CuGaScSe4 [Imma] by ML-r2SCAN+U -> estimated energy gap 0.00 eV